ML estimates for possibly hypothetical materials.

formula & space group & method & shear modulus [GPa] \\
\hline
LiY$_2$AlB$_8$ & Amm2 & ML-DFT-r2SCAN & 153 \\
TlPt(SO$_4$)$_2$ & Aea2 & ML-DFT-PBEsol & 14.6 \\